* Pb3O4 (Pbam), neutral O vacancy defect, oxygen chemical potential at its upper limit: ML-HSE06 hybrid DFT ΔEf 1.86 eV